Machine-learning estimates, not calculations

| crystal | space group | system | method | remark | result |
|---|---|---|---|---|---|
| wurtzite GaN | - | Ti-on-Ga substitution as a nearest neighbour of Cl at a site normally held by N | ML-estimated HSE06 | shallow levels aren't counted | +2/0 thermodynamic level (from VBM) 2.99 eV |
| cassiterite (SnO2) | - | complex of C on the O sublattice and Y at a site normally held by Sn at nearest-neighbour separation | estimated HSE06 | shallow levels aren't counted | ε(+3/+1) − E_V 1.99 eV |
| bulk 2H-MoS2 | - | N_i defect with one Ta atom in place of a host Mo atom as its nearest neighbour | surrogate HSE06 | shallow levels aren't counted | ε(0/-1) − E_V 1.15 eV |
| diamond | - | 1NN complex of a single Si atom replacing C with substitutional Sc on the C site | ML-predicted HSE06 | shallow levels aren't counted | ε(+1/0) − E_V 2.56 eV |
| anatase TiO2 | I41/amd | nearest-neighbor pair of a Sr_Ti substitution and In substituting for Ti | ML-predicted HSE06 | shallow levels aren't counted | position of the +2/+1 level above the VBM 0.61 eV |
| HfZrO4 | Pc | Ga_O-Li_Hf complex, an ordered alloy | ML-HSE06 | shallow levels aren't counted | transition level above valence band (-4/-5) 4.97 eV |
| bixbyite Y2O3 | - | complex of a Cl atom occupying an O site and F on the O site | estimated HSE06 | shallow levels aren't counted | -1/-2 level, VBM-referenced 5.51 eV |
| wurtzite ZnO | - | Li on Zn's site next to Mo on Zn's site | surrogate HSE06 | shallow levels aren't counted | E(+2/+1) − E_VBM 1.3 eV |
| beta-Si3N4 | P63/m | Sn on Si's site next to interstitial vanadium (V, which isn't a vacancy) | estimated HSE | shallow levels aren't counted | transition level ε(1+/0) measured from the VBM 2.59 eV |
| 2H-WSe2 | - | Be_W substitution next to a Se_i interstitial | ML-predicted HSE06 | shallow levels aren't counted | transition level for -1/-2 relative to the VBM 0.82 eV |
| bulk 2H-WS2 | - | F on S's site next to N on S's site | estimated HSE06 | shallow levels aren't counted | 0/-1 level relative to the VBM 1.26 eV |
| wurtzite AlN | - | single Te atom replacing N directly beside Ga substituting for Al | ML-predicted HSE06 | shallow levels aren't counted | +3/+2 level relative to the VBM 0.3 eV |
| alpha-quartz SiO2 | P3221 | Ag at a site normally held by Si as a nearest neighbour of an extra Fe atom between lattice sites | surrogate HSE06 | shallow levels aren't counted | position of the 0/-1 level above the VBM 2.66 eV |
| zinc-blende BAs | - | C-on-As substitution directly beside Mo occupying one B site | ML-estimated HSE06 | shallow levels aren't counted | (+2/+1) level measured from the valence band maximum 0.57 eV |
| 4H-SiC | P63mc | oxygen replacing a carbon atom beside substitutional fluorine on the carbon sublattice | ML-predicted HSE06 | shallow levels aren't counted | transition level above valence band (+1/0) 2.64 eV |
| sapphire (Al2O3) | - | B on Al's site next to La on Al's site | ML-estimated HSE06 | shallow levels aren't counted | thermodynamic charge transition level (+3/+2) from the valence band 0.04 eV |
| zinc-blende GaSb | - | complex of the F_i defect and O at a site normally held by Sb at nearest-neighbour separation | ML-estimated HSE06 | shallow levels aren't counted | transition level above valence band (0/-2) 0.72 eV |
| A-type La2O3 | - | copper atom at an interstitial site beside substitutional fluorine on the oxygen sublattice | surrogate HSE06 | shallow levels aren't counted | thermodynamic charge transition level (+3/+2) from the valence band 1.76 eV |
| quartz-type GeO2 | - | substitutional Si on the O site with Al substituting for Ge as its nearest neighbour | estimated HSE06 | shallow levels aren't counted | 0/-1 ionization level above the VBM 3.9 eV |
| zinc-blende ZnS | F-43m | first-neighbour pair formed by substitutional B on the Zn site and the Si_Zn substitutional defect | surrogate HSE06 | shallow levels aren't counted | transition level above valence band (+3/+1) 1.88 eV |
| silicon | - | Ni atom at an interstitial site next to an extra, interstitial Si atom | estimated HSE06 | shallow levels aren't counted | 0/-1 thermodynamic level (from VBM) 1.04 eV |
| zinc-blende SiGe | - | 1NN complex of substitutional Sb on the Si site with an extra N atom between lattice sites, an ordered alloy | estimated HSE06 | shallow levels aren't counted | +1/0 level, VBM-referenced 0.15 eV |
| hexagonal BN | - | Ge on B's site next to N on B's site | ML-HSE06 | shallow levels aren't counted | thermodynamic charge transition level (+1/0) from the valence band 3 eV |
| monoclinic HfO2 | - | vacant O site as a nearest neighbour of N on the O sublattice | estimated HSE06 | shallow levels aren't counted | location of ε(0/-1) above the valence band edge 4.38 eV |
| bixbyite In2O3 | Ia-3 | Mn_In-V_O complex | surrogate HSE06 | shallow levels aren't counted | +3/+2 charge-state transition energy above the VBM 0.56 eV |
| zinc-blende GaP | F-43m | substitutional Re on the Ga site and a single N atom replacing P side by side | estimated HSE06 | shallow levels aren't counted | +2/+1 ionization level above the VBM 0.25 eV |
| MgO | Fm-3m | Ba on Mg's site next to interstitial vanadium (V, which isn't a vacancy) | estimated HSE06 | shallow levels aren't counted | ε(3+/2+) − E_v 2.37 eV |
| cubic InP | F-43m | complex of a vacancy on the indium site and a lithium atom at an interstitial site | estimated HSE06 | shallow levels aren't counted | transition level above valence band (+1/0) 0.18 eV |
| cubic ZnSe | - | complex of a silver atom occupying a zinc site and gallium replacing a zinc atom | estimated HSE06 | shallow levels aren't counted | position of the +1/0 level above the VBM 0.13 eV |
| monoclinic ZrO2 | - | Ga_O-Sr_Zr complex | estimated HSE06 | shallow levels aren't counted | transition level above valence band (-2/-3) 3.8 eV |
| bixbyite Sc2O3 | - | 1NN complex of substitutional In on the Sc site with a single Zn atom replacing Sc | ML-HSE06 | shallow levels aren't counted | thermodynamic +2/+1 level above the valence band 0.23 eV |
| fluorite CaF2 | - | Nb_Ca-W_Ca complex | estimated HSE06 | shallow levels aren't counted | transition level above valence band (+4/+3) 3.51 eV |